Values estimated by a neural network for materials that may not exist

With ML-r²SCAN+rVV10, we obtain for Cs2Ti4O9 in P-3c1 a compression modulus of 72 GPa. With ML-r²SCAN, we obtain for MoFe₂AlPt₄ in Pmma, #51 a compression modulus of 228 GPa. With ML-r²SCAN, we obtain for Sm₄Y₅Cd₂Bi₃Sb₂ in I4/mcm, #140 a compression modulus of 62 GPa. Calculations on V12Ge3As in R3 with ML-r²SCAN yield a compression modulus of 195 GPa. With ML-r²SCAN+rVV10, we obtain for AuInSb₂ in R3̄, #148 a compression modulus of 65 GPa. With ML-r²SCAN, we obtain for Au₄SnSb₃ in Pm3̄m, #221 a compression modulus of 90 GPa. With ML-r²SCAN+rVV10, we obtain for Sr2Ho6GeO12 in P-3m1 a compression modulus of 140 GPa. Calculations on Y₃CrTh₃Sn₂ in P6̄2m, #189 with ML-r²SCAN yield a compression modulus of 62 GPa. With ML-r²SCAN+rVV10, we obtain for Ca₁₃PtSe₁₂ in I2₁2₁2₁, #24 a compression modulus of 51 GPa. Calculations on Y₉Zn₉Ni₄Os₂ in I4/mmm, #139 with ML-r²SCAN yield a compression modulus of 86 GPa. With ML-r²SCAN, we obtain for Sn₂GeRuS₄ in Cc, #9 a compression modulus of 60 GPa. With ML-r²SCAN, we obtain for PtRh₂Te₂ in Ibam, #72 a compression modulus of 147 GPa.